# Approximate values from a learned model for known or invented materials

We ran ML-r2SCAN+rVV10 on tetragonal CuInS2(110) with a cubic HoAuSn(110) overlayer and found that its interface dipole is -0.9 eV. When orthorhombic RuAs2(010) with a cubic CdSe(110) overlayer is calculated with ML-r2SCAN+rVV10, the interface dipole is -0.1 eV. We ran ML-r2SCAN+rVV10 on monoclinic LaNbO4(22-1) with a monoclinic MoTe2(001) overlayer and found that its interface dipole is -0.2 eV. When trigonal Si3N4(10-10) with a TiO2(112) (I4_1/amd) overlayer is calculated with ML-r2SCAN+rVV10, the interface dipole is -0.5 eV.